These calculated values have been blurred a little, so none is exact

Formula & Space group & System & Method & Remark & Result \\
\hline
β-Si$_{3}$N$_{4}$ & #176 & Al substitutional on Si next to a Mg substitutional on Si & approximate HSE06 & - & charge-state transition level (2-/3-) referenced to the VBM 2.96 eV \\
wurtzite GaN & P63mc & C on Ga's site next to a vacancy of N & approximate HSE06 & C_Ga–v_N can rearrange into a lower defect; at or just beyond a band edge in HSE06 & charge-state transition level (0/-) referenced to the VBM 3.36 eV \\